Surrogate-model predictions

{"formula": "monoclinic HfO2", "sg": "P21/c", "case": "complex of the Ta-on-Hf substitution and Mo on the Hf sublattice at nearest-neighbour separation", "xc": "ML-estimated HSE06", "binding energy (attraction positive) for Mo_Hf(+1) + Ta_Hf(+1) → Mo_Hf–Ta_Hf(+2) [eV]": -0.16}
{"formula": "monoclinic ZrO2", "case": "nitrogen on the oxygen site beside a beryllium atom occupying a zirconium site", "xc": "ML-HSE06", "binding energy (attraction positive) for Be_Zr(-1) + N_O(+2) → Be_Zr–N_O(+1) [eV]": 3.5}
{"formula": "4H-SiC", "case": "nearest-neighbor pair of a Sn_C substitution and C substituting for Si", "xc": "ML-HSE06", "binding energy of the +1 complex [eV]": 2.18}
{"formula": "silicon", "case": "Sn on Si's site next to interstitial Mn", "xc": "ML-HSE06", "neutral complex dissociation energy [eV]": 0.1}
{"formula": "CaF2", "sg": "Fm-3m", "case": "N on F's site next to interstitial N", "xc": "ML-predicted HSE06", "binding energy (positive if they attract) (Fermi level at the conduction band's bottom) [eV]": -0.8}
{"formula": "HfZrO4", "sg": "Pc", "case": "Ta_Zr-Ti_Zr complex, an ordered alloy", "xc": "ML-predicted HSE06", "binding energy for all-neutral constituents [eV]": 1.19}
{"formula": "zircon-type ZrSiO4", "case": "N on O's site next to O on Si's site", "xc": "surrogate HSE06", "stabilization energy of the pair in N_O(+2) + O_Si(+1) → N_O–O_Si(+3) [eV]": 2.87}
{"formula": "monoclinic Ga2O3", "case": "Si substituting for Ga adjacent to a single B atom replacing Ga", "xc": "ML-HSE06", "E_B (neutral) [eV]": 0.07}
{"formula": "zinc-blende GaAs", "sg": "F-43m", "case": "interstitial Li next to interstitial Mn", "xc": "ML-estimated HSE06", "charge-conserving binding energy for Li_i(+1) + Mn_i(0) + e⁻ → Li_i–Mn_i(0) [eV]": 0.22}
{"formula": "zinc-blende GaP", "case": "Br occupying one P site next to a single Be atom replacing Ga", "xc": "ML-HSE06", "binding energy (attraction positive) for Be_Ga(-1) + Br_P(+1) → Be_Ga–Br_P(0) [eV]": 0.78}
{"formula": "zinc-blende ZnS", "sg": "F-43m", "case": "nearest-neighbour pair of one N atom in place of a host S atom and an empty S lattice site", "xc": "estimated HSE06", "binding energy of the -1 complex [eV]": 0.25}
{"formula": "MgO", "sg": "Fm-3m", "case": "Lu at a Mg site paired with a Sn_Mg substitution", "xc": "ML-predicted HSE06", "charge-conserving binding energy for Lu_Mg(0) + Sn_Mg(-1) → Lu_Mg–Sn_Mg(-1) [eV]": 0.98}
{"formula": "rutile TiO2", "sg": "P42/mnm", "case": "Nb on Ti's site next to S on O's site", "xc": "ML-HSE06", "energy lowering upon pairing, Nb_Ti(+1) + S_O(+6) → Nb_Ti–S_O(+7) [eV]": -0.23}
{"formula": "β-Si3N4", "case": "Ga occupying one Si site and Mg substituting for Si on neighbouring sites", "xc": "ML-estimated HSE06", "energy gain upon Ga_Si(0) + Mg_Si(0) → Ga_Si–Mg_Si(0) [eV]": 0.53}
{"formula": "InGaZnO4", "sg": "P2/m", "case": "Zr substituting for Ga and substitutional Cd on the Ga site on neighbouring sites, an ordered alloy", "xc": "ML-predicted HSE06", "stabilization energy of the pair in Cd_Ga(0) + Zr_Ga(+1) → Cd_Ga–Zr_Ga(+1) [eV]": 0.19}
{"formula": "hexagonal La2O3", "case": "nearest-neighbor pair of a Li atom at an interstitial site and a Fe atom occupying a La site", "xc": "estimated HSE06", "binding energy of the complex formed via Fe_La(0) + Li_i(+1) → Fe_La–Li_i(+1) [eV]": 0.36}